# A fitted model's guesses for possibly hypothetical materials (not calculations)

ML-r2SCAN+rVV10 predicts that 52.3SnO₂–34.1ZnO–13.6Ga₂O₃ glass (mol%) (remark: a learned potential made the glass) has an energy of formation of -1.77 eV/atom.

ML-RPBE predicts that the (1̄21) surface plane of triclinic Mo2 Nb6 O9 P7 [P1] has a sulfur adsorption energy calculated with the RPBE functional of -0.95 eV.